Approximate values: calculated results with some random noise added.

Evaluating the interface segregation energy E$_{seg}$ with respect to bulk Si for Tl substituting for Ge or Si at the Ge/Si(110) heterointerface (0.8×10¹⁴ per cm²) with approximate r²SCAN gives -0.27 eV.
Using approximate r²SCAN, we find that the transition level (4−/2−) above E$_{v}$ for a vacancy of Be next to a vacancy of O in wurtzite BeO (P63mc) (remark: v_Be–v_O(-4) is lower with its parts further apart; v_Be–v_O(-4) may not be converged) is about 8.47 eV.
For a system consisting of monolayer ZrSeS stacked on monolayer W$_{0.25}$Mo$_{0.75}$S$_{2}$ (remark: this method failed a lab check: barrier for holes), the approximate r2SCAN+rVV10 with HSE06 band edges E$_{v}$(bottom layer) - E$_{v}$(top layer) is -0.1 eV.
Applied to a silicon vacancy adjacent to phosphorus substituting for carbon in 4H-SiC (P6$_{3}$mc, no. 186) (remark: P_C–v_Si(0) can rearrange into a lower defect; P_C–v_Si can rearrange into a lower defect; v_Si can rearrange into a lower defect), approximate HSE gives the E$_{b}$ for P$_{C}^{+}$ + V$_{Si}^{-}$ → (P$_{C}$–V$_{Si}$)$^{0}$ (energy cost of separating the pair) as about 2.7 eV.
With the approximate r²SCAN functional, the E$_{mig}$ for 3D diffusion for vacancy-assisted diffusion of substitutional cobalt on tantalum sites in bcc Ta (Im$\bar{3}$m, no. 229) works out to about 1.85 eV.
For a system consisting of diffusion of interstitial bromine in bulk 2H-WS$_{2}$ (P6$_{3}$/mmc, no. 194, q=+1), the approximate HSE migration barrier in the (0 0 1) plane is about 0.06 eV.
The approximate r²SCAN number for the bulk-to-interface segregation energy ΔE$_{seg}$ (In$_{0.5}$Al$_{0.5}$P bulk reference) of Mg substituting for Al, Ga or In at the In$_{0.5}$Al$_{0.5}$P/In$_{0.5}$Ga$_{0.5}$P(001) interface (0.78×10¹⁴ per cm²) is -0.14 eV.
With the approximate HSE functional, the E$_{b}$ for neutral defects (energy cost of separating the pair) for yttrium substituting for tin adjacent to gallium substituting for tin in tetragonal SnO works out to 0.63 eV.
Within approximate r²SCAN, the highest solute-jump saddle-point energy E$_{sp}$ for P migration by the vacancy mechanism in TiN (Fm-3m, rock-salt, on N's site, paired with a vacancy of N) comes to about 3.49 eV.
Modelling a Nb$_{4}$N$_{5}$/ZnS(110) stack (remark: this method failed its lab check) with approximate r2SCAN with HSE06 band edges, one finds that the Schottky barrier Φ$_{p}$ is about 2.5 eV.
If approximate r²SCAN is used for Sc substituting for Al or Ga at the Al$_{0.25}$Ga$_{0.75}$N/GaN(0001) interface (2.85×10¹⁴ per cm²), the resulting bulk-to-interface segregation energy ΔE$_{seg}$ (Al$_{0.25}$Ga$_{0.75}$N bulk reference) is about 0.06 eV.
Within approximate r2SCAN+rVV10, the unrelaxed work of adhesion for VTe$_{2}$/1L-WSSe (S side down) comes to 0.39 J/m².
